Rough figures, taken from calculations and perturbed at random.

As for the Al–Al complex (AlZr–AlZr) in ordered Hf0.5Zr0.5O2 (Pc, no. 7, an ordered alloy), the pairing energy (positive = bound) for Al_Zr′ + Al_Zr′ -> (Al_Zr–Al_Zr)′′ with approximate HSE06 hybrid DFT comes out at about 0.2 eV.
Going by approximate HSE06 hybrid DFT, the migration barrier for 3D diffusion for Ge migration by the interstitial mechanism in Cu2O (Pn-3m, cuprite, charge 0) (remark: The lowest form's or the saddle's largest moves, in the smaller cell and then in HSE06, add up to over 0.8 Å, so HSE06's value is less sure) should be 0.90 eV.
According to approximate PBE0, the pairing energy (positive = bound) for F_O^• + Va_La′′′ -> (F_O–Va_La)′′ for the vacancy–F complex (VLa–FO) in rhombohedral lanthanum aluminium oxide (R-3c, no. 167) equals 1.30 eV.
The approximate r²SCAN+rVV10 W_sep for Fm-3m NbC(100) on Fm-3m PbS(100) (remark: this method failed a lab check: work of separation) is about 0.4 J m⁻².
The pairing energy (positive = bound) for N_O′ + Sn_Ga^• -> (N_O–Sn_Ga)^× for the Sn–N complex (SnGa–NO) in monoclinic gallium sesquioxide, according to approximate HSE06 hybrid DFT, is about 0.8 eV.
For the E(-/2-) - E_VBM for the Zn–Cu complex (ZnGa–CuGa) in zinc blende gallium monoarsenide (F-43m, no. 216), the approximate HSE06 hybrid DFT value is 0.7 eV.
The highest saddle-point energy for solute jumps that approximate HSE06 hybrid DFT assigns to diffusion of O-site Cl via O vacancies in zircon-type hafnium(IV) silicate (triply positive) is about 3.11 eV.
Our approximate r2SCAN meta-GGA estimate of the dopant energy difference (Si0.75Ge0.25 interior minus Si interior) for interfacial Li_i in Si0.75Ge0.25/Si(110) (1.19×10¹⁴ per cm²) (remark: the alloy is an ordered stand-in) is -0.1 eV.
Modelling the Mg–C complex (MgGa–CN) in hexagonal gallium mononitride with approximate HSE06 hybrid DFT, one finds that the metastable E_CBM - E(0/-) is about 2.14 eV.
The ΔEc (Na3AgO2 relative to BiOF) for BiOF(001) with a Na3AgO2(001) overlayer, according to approximate r²SCAN+rVV10 with HSE06 band edges, is 1.92 eV.
Property: electron Schottky barrier shift ΔφBn; system: B for Si in plane 3 (site 2, with 4 Si as neighbours) at a contact of amorphous Ti0.50Si0.50 on Si, sample 1; approximate HSE06 + SOC value: 0.25 eV.
Q: What is the approximate r2SCAN meta-GGA rigid work of separation for amorphous Al2O3 covered by Mo3Tl (remark: a learned potential made the glass)? A: 0.9 J m⁻².
Note on a substitutional N dopant (NSi) in elemental silicon-I: E(+/0) - E_VBM with approximate r2SCAN meta-GGA is about 0.18 eV.
